Estimates, from a fitted model

For each compound: ML-estimated energy gap [electron-volts]; ML-estimated formation enthalpy [eV atom⁻¹]; ML-estimated melting temperature T_m [K]; ML-estimated indentation hardness [GPa]
Cs₈SiS₆, 3.10, -1.34, 980, 0.85
Sn₀.₅₃Ge₀.₄₇O₂, 3.96, -1.97, 1800, 13.9
Co2NBr, 1.92, -0.22, 1100, 4.03
CCsFO₃Sr, 6.36, -2.64, 1300, 2.49
TaNdNO₂, 1.68, -2.73, 2400, 12.6
Ag₉TbSe₆, 0.77, -0.44, 1200, 0.77
Pr3PtO7, 2.04, -2.86, 2200, 8.6
KLaTl₁₂Sn₃S₁₄, 1.78, -0.64, 830, 0.90
Pb₄Sc₃S₈Cl, 1.53, -1.36, 1400, 1.64
YbNbO3, 0.29, -3.12, 2200, 10.6
LaSr₃B₂Sb₃O₁₅, 4.29, -2.67, 1800, 6.3
Li₂O₄GeBa, 5.62, -2.53, 1700, 4.93
Rb0.75Cs0.25NbSe2O7, 3.96, -1.77, 1000, 3.00
Sr₀.₁₅Ba₀.₈₅TaNO₂, 1.97, -2.61, 2000, 10.3
Pb0.48Ge0.52Se, 0.79, -0.41, 920, 0.99
Cs₂K₀.₉Na₀.₁FeCl₆, 2.21, -1.87, 810, 1.09
H₂PdBr₆ (Fm3̄m, no. 225), 1.53, -0.36, 370, 0.91
K₃Be₂In₃S₈, 3.22, -1.15, 1200, 1.81
Ba₃CoSeF₆, 3.02, -3.39, 1400, 2.89
Hg3Se4PBr, 2.25, -0.29, 750, 0.93
Co1.5Al1.5O4 (Fd-3m), 3.06, -2.50, 2000, 15.1
Sm₄GaSbO₉, 3.93, -3.14, 1900, 7.5
P₀.₉₂As₀.₀₈, 0.46, -0.04, 820, 4.12
LaZn₀.₂₅Cd₀.₇₅PS (P4/nmm, no. 129), 1.61, -1.40, 1600, 3.58